- film of CrB on InGaP₂(001): ML-r2SCAN with HSE06 band edges (remark: this method failed a lab check) electron barrier 0.78 eV
- a-Si₀.₅₁Sr₀.₂₉Al₀.₁₂Ti₀.₀₈Ox: an ML model of a learned potential density 3.11 g/cm³
- Br₃Co₄Cs₃F₉Fr (P-1, no. 2): ML-r2SCAN+U+rVV10 and HSE06 static dielectric constant 6.8
- YGa₂(10-11)/LaP(100): ML-r2SCAN+rVV10 with HSE06 band edges (remark: this method failed a lab check) electron barrier -0.47 eV
- HSZr (Cm, no. 8): ML-r2SCAN+rVV10, from the Fermi surface mean plasma frequency 0.94 eV
- HfGeO4 (P212121), interstitial Hg: an ML model of the study of a defect (r2SCAN, against HSE06's band edges) (remark: further charges may be stable) defect's formation energy in mid-gap, under the growth that favours it 5.15 eV
- Au₂F₈Zn (P-1, no. 2): ML-r2SCAN+U and HSE06 static dielectric constant 4.81
- AsBGa₂S₂ (P3m1, no. 156): ML-G0W0 with spin-orbit coupling estimated band gap 2.08 eV